Surrogate-model predictions for possibly hypothetical materials (not simulated directly):

Calculations on interstitial H (H_{i}) in CdCu2SiTe2S2 (space group Fmm2) (in the growth limit that most favours this defect) with ML-r²SCAN with HSE06 band edges (remark: further charges may be stable) yield a formation energy for EF in the middle of the band gap of 1.59 eV. Calculations on Cl on O's site in La2MgGeO6 (space group R-3) (in the growth that favours it most) with ML-r²SCAN with HSE06 band edges (remark: further charges may be stable) yield a formation energy for EF in the middle of the band gap of 3.16 eV. With an ML model of the study of a defect (r²SCAN, against HSE06's band edges), we obtain for a Dy-for-Na substitution (Dy_{Na}) in NaB3 (space group P4/mbm) (remark: further charges may be stable) a defect formation enthalpy at mid-gap EF under the growth conditions most favourable to the defect of 3.00 eV. Calculations on a Si-for-Zn substitution (Si_{Zn}) in AlZnAsS (space group R3m) (in the growth limit that most favours this defect) with ML-r²SCAN with HSE06 band edges (remark: further charges may be stable) yield a formation energy for EF in the middle of the band gap of 1.45 eV. With ML-r²SCAN with HSE06 band edges, we obtain for Se on Cl's site in DyBi2O4Cl (space group P4/mmm) (in the growth that favours it most) (remark: further charges may be stable) a formation energy for EF in the middle of the band gap of 0.47 eV. With ML-r²SCAN with HSE06 band edges, we obtain for Mg on Ga's site in Ga4AsP3 (space group P-43m) (in the growth that favours it most) (remark: further charges may be stable) a formation energy for EF in the middle of the band gap of 0.37 eV. Calculations on Zn on S's site in HgBe2Se2S (space group Cmc21) (in the growth that favours it most) with ML-r²SCAN+rVV10 with HSE06 band edges (remark: further charges may be stable) yield a formation energy for EF in the middle of the band gap of 2.82 eV. Calculations on a F-for-S substitution (F_{S}) in GaScSr2S5 (space group Cmc2_1) (in the growth limit that most favours this defect) with ML-r²SCAN with HSE06 band edges (remark: further charges may be stable) yield a formation energy for EF in the middle of the band gap of 0.40 eV. Calculations on a Nb-for-Ti substitution (Nb_{Ti}) in TiMgO3 (space group R3c) (in the growth limit that most favours this defect) with ML-r²SCAN with HSE06 band edges (remark: further charges may be stable) yield a formation energy for EF in the middle of the band gap of -0.66 eV. Calculations on Ba on Rb's site in RbSc3O5 (space group Pnma) with an ML model of the study of a defect (r²SCAN, against HSE06's band edges) (remark: further charges may be stable) yield a defect formation enthalpy at mid-gap EF under the growth conditions most favourable to the defect of -1.02 eV. With ML-r²SCAN with HSE06 band edges, we obtain for a Zr-for-Bi substitution (Zr_{Bi}) in Bi2S6O21 (space group P-1) (in the growth limit that most favours this defect) (remark: further charges may be stable) a formation energy for EF in the middle of the band gap of 1.22 eV. With an ML model of the study of a defect (r²SCAN+rVV10, against HSE06's band edges), we obtain for interstitial C (C_{i}) in SnO (space group Pca2_1) (remark: further charges may be stable) a defect formation enthalpy at mid-gap EF under the growth conditions most favourable to the defect of 4.16 eV. Calculations on a Cl-for-O substitution (Cl_{O}) in bodieite (Bi2SO10Te2) (in the growth limit that most favours this defect) with ML-r²SCAN with HSE06 band edges (remark: further charges may be stable) yield a formation energy for EF in the middle of the band gap of 1.27 eV. Calculations on interstitial H (H_{i}) in Ba2Ge (space group Pnma) (in the growth limit that most favours this defect) with ML-r²SCAN with HSE06 band edges (remark: further charges may be stable) yield a formation energy for EF in the middle of the band gap of 0.51 eV. Calculations on Sr on Nd's site in NdAl3O6 (space group P2/m) with an ML model of the study of a defect (r²SCAN, against HSE06's band edges, with one trapped carrier's self-interaction removed) (remark: further charges may be stable) yield a defect formation enthalpy at mid-gap EF under the growth conditions most favourable to the defect of -0.01 eV. With an ML model of the study of a defect (r²SCAN+rVV10, against HSE06's band edges), we obtain for an Y-for-Sc substitution (Y_{Sc}) in ScSbS3 (space group Pnma) (remark: further charges may be stable) a defect formation enthalpy at mid-gap EF under the growth conditions most favourable to the defect of 0.26 eV. Calculations on an Al-for-Mg substitution (Al_{Mg}) in Ga2MgO4 (space group Imma) (in the growth limit that most favours this defect) with ML-r²SCAN with HSE06 band edges (remark: further charges may be stable) yield a formation energy for EF in the middle of the band gap of -1.42 eV. With ML-r²SCAN with HSE06 band edges, we obtain for a Si monovacancy (V_{Si}) in SmLaSiO5 (space group P-1) (in the growth limit that most favours this defect) (remark: further charges may be stable) a formation energy for EF in the middle of the band gap of 2.28 eV. With ML-r²SCAN with HSE06 band edges, we obtain for a Sm-for-La substitution (Sm_{La}) in La4Si2O7Se3 (space group I4_1/amd) (in the growth limit that most favours this defect) (remark: further charges may be stable) a formation energy for EF in the middle of the band gap of 0.09 eV. With ML-r²SCAN with HSE06 band edges, we obtain for a vanadium-for-Zn substitution in Be2ZnSe3 (space group Cc) (in the growth limit that most favours this defect) (remark: further charges may be stable) a formation energy for EF in the middle of the band gap of 1.43 eV. Calculations on Se vacancy in Ca2PbSe3 (space group Immm) (in the growth that favours it most) with ML-r²SCAN with HSE06 band edges (remark: further charges may be stable) yield a formation energy for EF in the middle of the band gap of 1.73 eV. With ML-r²SCAN with HSE06 band edges, we obtain for Rh on Mg's site in Mg2ZnO3 (space group Cmc21) (in the growth that favours it most) (remark: further charges may be stable) a formation energy for EF in the middle of the band gap of 1.75 eV. Calculations on interstitial H (H_{i}) in ZnBa2O3 (space group C2/c) with an ML model of the study of a defect (r²SCAN, against HSE06's band edges) (remark: further charges may be stable) yield a defect formation enthalpy at mid-gap EF under the growth conditions most favourable to the defect of 0.88 eV. Calculations on a native Cd interstitial (Cd_{i}) in ordered Mg0.25Cd0.75S (space group P-43m) (in the growth limit that most favours this defect) with ML-r²SCAN+rVV10 with HSE06 band edges (remark: further charges may be stable) yield a formation energy for EF in the middle of the band gap of 1.03 eV.